Properties predicted by machine learning (not simulated directly).

Mg2AgGa7 (space group P-4m2); ML-r²SCAN; imaginary part of the interband dielectric function at 1 eV: 36.7
F-43m ZnTe(110) on P42/nmc ZrO2(001); ML-r²SCAN+rVV10; interface dipole: 0.08 eV